Compound & Space group & System & Method & Remark & Result \\
\hline
hexagonal Au3CoSn5U3Y & P6_3mc, no. 186 & - & ML-r²SCAN & - & plasma frequency 1.49 eV \\
Th5Sc3Ti2C10 & R-3m & - & ML-r²SCAN & - & resistivity at 300 K 71 μΩ cm \\
a-ZrO2–Cr3Tl interface & - & - & ML-r²SCAN & a learned potential made the glass; this method failed a lab check & effective work function 4.10 eV \\
cubic Ag3Ga11Pd22Y(111) surface & Fm-3m, no. 225 & - & ML-r²SCAN & - & adsorption energy of H by r2SCAN -0.46 eV \\
trigonal Ba2CaN2 & P-3m1, no. 164 & substitutional S impurity at the N site (SN) & ML-r2SCAN with HSE06 band edges & further charges may be stable & transition level above valence band (+1/0) 1.33 eV \\
cubic ordered Ga0.75Al0.25N & P-43m, no. 215 & substitutional C impurity at the N site (CN) & ML-HSE06 & further charges may be stable & transition level above valence band (+1/0) 0.40 eV \\
hexagonal AuGa3Ge2Y3 & P-62m, no. 189 & neutral Au vacancy (VAu), Au-rich limit & ML-r²SCAN & - & formation energy 1.02 eV \\
Na(110) on YTaO4(010) (M′-fergusonite structure) & - & - & ML-r2SCAN+rVV10 & this method failed a lab check & work of separation 0.49 J/m² \\